Task: estimate the ML-r2SCAN with HSE06 band edges result for a Fe dopant on a Sr site in Sr7GeN6 (Pbcn, no. 60) (remark: further charges may be stable).
Answer: (−1/0) thermodynamic transition level above the valence band edge 2.1 eV

Task: estimate the ML-r²SCAN result for a Lu3Zr/amorphous silica stack (remark: a learned potential made the glass).
Answer: unrelaxed interfacial separation energy per unit area 3.6 J m⁻²

Task: estimate the ML-r2SCAN with hybrid band edges result for amorphous Sc0.7Sn0.3O1.65 on 4H-SiC (remark: a learned potential made the glass; this method failed a lab check).
Answer: CBO (Sc0.7Sn0.3O1.65 relative to 4H-SiC) -0.3 eV

Task: estimate the ML-r²SCAN result for Pr2O3 (P-3m1, no. 164) (remark: without LO-TO splitting).
Answer: highest-frequency Γ mode without LO–TO splitting 459 cm-1

Q: What does ML-DD-RSH-CAM give for N vacancy in C6H4RbNO3 (P21/c) (remark: further charges may be stable)?
A: The (0/+1) thermodynamic transition level above the valence band edge is 2.2 eV.

Task: estimate the ML-r2SCAN+rVV10 result for indium(101) on top of scheelite-type hafnium germanate (001) (remark: this method failed a lab check).
Answer: work of separation W_sep 0.5 J m⁻²

Q: What does ML-HSE06 + SOC give for InAs0.8125P0.1875/In0.3125Ga0.6875As on In0.25Al0.75As(001) (remark: this method failed a lab check)?
A: The VBM of InAs0.8125P0.1875 relative to In0.3125Ga0.6875As is 0.1 eV.

Task: estimate the ML-r2SCAN+U result for FeOCl2 (Immm, no. 71).
Answer: estimated bandgap 0.3 eV

Q: What does ML-r²SCAN give for the (113) surface of La2TiIr9 (P4/mmm)?
A: The surface energy is 1.8 J m⁻².

Task: estimate the ML-r²SCAN result for Al2BeCaLi2N4 (P6_3mc, no. 186).
Answer: enthalpy of formation -1.2 eV per atom

Q: What does ML-HSE give for a W dopant on a Nb site in NbLuO4 (C2/c, no. 15) (remark: further charges may be stable)?
A: The (0/+1) thermodynamic transition level above the valence band edge is 3.9 eV.

Q: What does ML-GGA-PBEsol give for AlV2N (P6_3/mmc, no. 194)?
A: The ρ(300 K) is 28 uOhm cm.

Q: What does ML-HSE give for W3TeO12 (R-3)?
A: The ε∞ is 5.3.

Q: What does ML-HSE give for OsSr2O5 (Pnma, no. 62)?
A: The estimated bandgap is 1.3 eV.

Task: estimate the ML-r2SCAN+rVV10 with HSE06 band edges result for Tb on Bi's site in Bi2O2(TeO3) (Aem2) (in the growth that favours it most) (remark: further charges may be stable).
Answer: E_form (EF at midgap) 0.2 eV

Q: What does ML-r²SCAN give for Au5Pt3Pd2Ga2Y (P6_3/mmc, no. 194)?
A: The ρ(300 K) is 14 uOhm cm.

Q: What does ML-r2SCAN+rVV10 give for AgTaNpO6 (R3)?
A: The modulus of elasticity in shear is 38 GPa.

Task: estimate the ML-r2SCAN+rVV10 with HSE06 band edges result for the nickel(100)–ML tungsten disulfide interface (remark: this method failed a lab check).
Answer: electron injection barrier 0.9 eV

Q: What does ML-r2SCAN+rVV10 give for the ruthenium aluminide (110)–ML hafnium diselenide interface?
A: The unrelaxed separation energy per unit area is 1.2 J m⁻².

Task: estimate the ML model of the study of adsorption in HSE06+D4 (starting from r2SCAN's structures) result for the (102) surface plane of Hf4GeAs (P4/mcc, no. 124).
Answer: adsorption energy E_ads of OH calculated using HSE06 with the D4 dispersion correction -2.7 eV

Task: estimate the ML-r2SCAN+rVV10 result for the (40-1) surface of Cs2NbBr4F2 (C2/m).
Answer: surface energy 0.2 J m⁻²

Q: What does ML-r²SCAN give for LiSr3Be3In3O9F4 (R3m, no. 160)?
A: The ε∞ is 3.1.

Task: estimate the ML-r2SCAN and r2SCAN+rVV10 result for Li3RbC4O4F4 (P2_1/m, no. 11).
Answer: ε∞ 2.2

Task: estimate the ML model of a dielectric-dependent hybrid + SOC result for the interface of PbZr0.75Ti0.25O3 with Ba0.5Pb0.5TiO3 (substrate: PbSnO3(001)) (remark: this method failed a lab check).
Answer: VBM of PbZr0.75Ti0.25O3 relative to Ba0.5Pb0.5TiO3 0.1 eV